Output of a DFT surrogate for possibly hypothetical materials (not simulated directly).

Calculations on the tetragonal InGaAs2(100) [zincblende (110)]/monoclinic MgWO4(010) heterojunction with ML-r²SCAN+rVV10 with HSE06 band edges yield a VBM of InGaAs2 relative to MgWO4 of 3.29 eV.

Calculations on glassy 39.6Al2O3·41.7SnO2·14.4GeO2·4.3P2O5 with ML-r²SCAN with HSE06's shift (remark: a learned potential made the glass; this method failed a lab check) yield an estimated Tauc optical gap of 3.70 eV.

With ML-RPBE, we obtain for a (100) slab of BeCdSi2P4 (space group I-4, tetragonal) an oxygen adsorption energy calculated with the RPBE functional of -1.19 eV.

Calculations on melt-quenched amorphous Ni57Ti29Si14 with ML-r2SCAN meta-GGA (remark: a learned potential made the glass) yield a formation energy per atom of -0.44 eV/atom.

With ML-r2SCAN meta-GGA, we obtain for the ZrSi–diamond(110) interface an interfacial energy γ of 3.82 J m⁻².

Calculations on Bi2Mn2O7 (space group Fd-3m, cubic) with ML-r2SCAN meta-GGA (remark: without LO-TO splitting) yield a top zone-centre optical mode of 665 1/cm.

With ML-r²SCAN+rVV10, we obtain for Au3HfO4 (space group P-43m, cubic) a shear modulus of elasticity of 17.3 GPa.

With ML-r2SCAN meta-GGA, we obtain for the Ti3Ga–O-terminated diamond(001) interface an interfacial energy γ of -5.71 J m⁻².

With an ML model of a dielectric-dependent hybrid + SOC, we obtain for SrZr0.5Ti0.5O3/PbSnO3 on LaScO3(001) (remark: this method failed a lab check) a CBM of PbSnO3 relative to SrZr0.5Ti0.5O3 of -0.75 eV.

Calculations on glassy 58TeO2·21SiO2·21GeO2 with ML-r²SCAN+rVV10 (remark: a learned potential made the glass) yield a formation energy per atom of -1.59 eV/atom.

With ML-r²SCAN+rVV10, we obtain for glassy Ga35Ge5Se60 (remark: a learned potential made the glass) a Young's modulus (Y) of 34.6 GPa.

Calculations on the (10-13) surface of ThSSi (space group P63/mmc) with ML-r2SCAN meta-GGA yield a surface energy of 0.88 J m⁻².

With ML-r2SCAN meta-GGA, we obtain for glassy 43.1SiO2·19.8Y2O3·37.1SrO (remark: a learned potential made the glass) a formation energy per atom of -3.37 eV/atom.

Calculations on TiSi7As8S8 (space group R3) with ML-r²SCAN+rVV10 yield an estimated energy gap of 1.18 eV.

With ML-r2SCAN meta-GGA, we obtain for amorphous SiO2/HfO2 with an oxide layer of 50% Lu and 50% Mg (remark: a learned potential made the glass; this method failed a lab check; the HfO2 is largely crystalline) a threshold voltage shift of -0.292 V.

With ML-r2SCAN meta-GGA, we obtain for La2O2(CrO4) (space group P21/c, monoclinic) (temperature: 300 K) a kL (no isotope scattering) of 1.58 W m-1 K-1.

With ML-r²SCAN+rVV10 with HSE06 band edges, we obtain for the bcc Ra(100)/hexagonal ZnS(0001)A [4H polytype] interface (remark: this method failed a lab check) a Schottky barrier to the conduction band of 0.98 eV.

Calculations on LiCaAs (space group Pnma, orthorhombic) with ML-r2SCAN meta-GGA (remark: without LO-TO splitting) yield a top zone-centre optical mode of 382 1/cm.

With ML-r²SCAN+D3, we obtain for amorphous Si7Ga3Te56Se34 (remark: a learned potential made the glass) an estimated Eg excluding tail states of 1.08 eV.

Calculations on Ca7Zr8Ti16ZnN32 (space group P4/mmm) with ML-r2SCAN meta-GGA yield a ΔHf of -1.74 eV/atom.

Calculations on glassy Ta32C32N14H22 (2.413 g/cm3) with ML-r2SCAN meta-GGA (remark: a learned potential made the glass) yield a DC dielectric constant of 15.7.

With ML-r²SCAN+rVV10, we obtain for K3CeNp2S6 (space group C2/m, monoclinic) an electron effective mass of 0.59 m_0.

With ML-r2SCAN meta-GGA, we obtain for CaGa2GeS6 (space group P1) an average lattice thermal conductivity κL at 300 K without isotope scattering (Boltzmann transport equation, r2SCAN) of 1.13 W m-1 K-1.

With ML-r²SCAN and r²SCAN+rVV10, we obtain for sodium trisulfide (space group Cmc21, orthorhombic) an electronic dielectric constant of 4.55.